Properties predicted by machine learning:

[ML-r2SCAN] TbB3O6 (Pbcn), at 300 K: tunnelling percent of conductivity = 7.9
[ML-r2SCAN] ordered Sc0.5In0.5N (Pmc21): Young's modulus = 122 GPa
[ML-r2SCAN+rVV10] NbSi2(11−21) covered by Sb(0001) (remark: this method failed a lab check): work of adhesion (at most twice the metal's surface energy) = 0.60 J/m²
[ML-r2SCAN] Zr2ScZn13Pt6 (I-4): resistivity times mean free path = 21.4 ×10⁻¹⁶ Ω m²
[ML-r2SCAN] SrMg3O4 (Cm): size of hydrostatic d = 4.42 pC/N
[ML-r2SCAN+U] CoAuF5 (C2/c): mean field temperature = 45 K
[ML-r2SCAN + spin-orbit coupling] Se16H11NOV2 (P-1): valence spin splitting coefficient α = 0.0000 eV Å
[ML-r2SCAN] Zr6Al3Si2Ni (P-6m2): reflectance (650 nm) = 50.6 %
[ML-r2SCAN] barium pyroarsenate (Ba2As2O7) (C2/m): hole density of states mass = 6.1 m_e
[ML-r2SCAN] ScPd3B2 (C2/m): states at the Fermi level = 0.427 per eV per atom
[ML-r2SCAN] Ta4Nb5Cu4GeB4 (P21/m): mean sound speed = 3.78 km/s
[ML-r2SCAN+rVV10] Ir(110) (Fm-3m) on AlTi4N3(0001) (P63/mmc), fit 2: contact potential = 0.26 eV